Surrogate-model predictions

ML-estimated r2SCAN predicts that the -2 state of the In_C-V_C pair in 4H-SiC has a migration barrier of 4.73 eV.
surrogate HSE06 predicts that a nearest-neighbor pair of interstitial N and Ba replacing a Hf atom in monoclinic HfO2 has a binding energy associated with Ba_Hf(-2) + N_i(+1) → Ba_Hf–N_i(-1) of 1.45 eV.
ML-estimated HSE06 gives the Mn_i defect as a nearest neighbour of Cd on the Al sublattice in theta-Al2O3 (remark: shallow levels aren't counted) a location of ε(0/-1) above the valence band edge of 4.89 eV.
estimated HSE06 predicts that one Li atom in an interstitial position next to Se on the Si sublattice in diamond cubic Si (remark: shallow levels aren't counted) has a transition level for +2/+1 relative to the VBM of 0.18 eV.
ML-predicted HSE06 gives the first-neighbour pair formed by one Ta atom in place of a host Ga atom and Cl substituting for As in zinc-blende GaAs a binding energy of the +2 complex of 0.61 eV.
surrogate HSE06 predicts that Sr on La's site next to Ti on Al's site in rhombohedral LaAlO3 has a binding energy (attraction positive) for Sr_La(-1) + Ti_Al(0) → Sr_La–Ti_Al(-1) of 0.03 eV.
estimated HSE06 gives the nearest-neighbour configuration of La at a site normally held by Ga and one C atom in place of a host O atom in monoclinic Ga2O3 a binding energy (positive if they attract) (C_O(-1) + La_Ga(0) → C_O–La_Ga(-1)) of -0.48 eV.